The numbers that follow are not calculations or measurements: all are machine-learned estimates of what the specified method would give. Some random noise has been added.

ML-estimated r²SCAN minimum segregation energy (interface minus semiconductor interior, at the most favourable site) for one Pt atom in an interstitial position placed at the Mo3Si-on-SiGe(110) interface (remark: an idealized interface): -2.4 eV.
This section concerns the defect in Si (elemental silicon) made by adding one Ti atom in an interstitial position to the vacancy-centred Sn3V cluster, whose neutral-interstitial binding energy in ML-estimated HSE06 is about 1.6 eV.
For a system consisting of Fe on Mo's site next to interstitial W in 2H-MoS2 (P63/mmc), the ML-estimated HSE06 association energy for neutral pair from neutral constituents (positive if bound) is about 2.22 eV.
The ML-estimated HSE06 value of the association energy (> 0 is attractive) for neutral pair from neutral constituents for Al on Ga's site next to interstitial Co in β-Ga2O3 (C2/m) is 0.79 eV.
Going by ML-estimated HSE06, the binding energy (positive if they attract) (between neutral defects) for Pt_{Si}–Zn_{Ge} in zinc-blende Si0.5Ge0.5 (ordered arrangement of the alloy atoms) should be 1.0 eV.
The incremental binding energy (separate cluster and interstitial minus the combined complex, all neutral) obtained with ML-estimated HSE06 for the defect in diamond cubic Si made by adding a single Sc interstitial to a dopant-vacancy complex of composition S3V is 2.72 eV.
The value we adopt for the ML-estimated r²SCAN relaxed separation energy per unit area of Ag(111) on α-cristobalite-type SiO2(101) with C at a dose of 7.3e14 cm^-2 trapped beneath the film (remark: not checked against measurements) is 0.0 J m-2.
